Learned estimates of DFT results for known or invented materials (not calculations)

We ran ML-r2SCAN with HSE06 band edges on a Co_{Sn} center in BaCu2SnS4 in P3121 (remark: further charges may be stable) and found that its transition level above valence band (0/-1) is 0.6 eV.
When a W_{Ta} center in Ta2O5 in C2/c is calculated with ML-hybrid DFT (HSE06) (remark: further charges may be stable), the transition level above valence band (0/-1) is 4.0 eV.
We ran ML-DD-RSH-CAM on a Cd_{Sb} center in RbNaCd2Sb2 in P-3m1 (remark: further charges may be stable) and found that its transition level above valence band (0/-1) is 0.5 eV.
We ran ML-r2SCAN with HSE06 band edges on a Co_{Sc} center in Sc2O3 in C2/m (remark: further charges may be stable) and found that its transition level above valence band (0/-1) is 2.4 eV.
When a N_{In} center in CaIn2N2 in R-3m is calculated with ML-hybrid DFT (HSE06) (remark: further charges may be stable), the transition level above valence band (0/-1) is 1.1 eV.
When interstitial Na in NaY(SeO3)2 in Pna21 is calculated with ML-hybrid DFT (HSE06) (remark: further charges may be stable), the transition level above valence band (0/-1) is 3.7 eV.
When Hf on La's site in La3Mo4O16F in P-1 is calculated with ML-r2SCAN with HSE06 band edges (remark: further charges may be stable), the transition level above valence band (0/-1) is 5.0 eV.
We ran ML-hybrid DFT (HSE06) on a Vac_{P} center in BeGeAsP in I212121 (remark: further charges may be stable) and found that its transition level above valence band (0/-1) is 0.9 eV.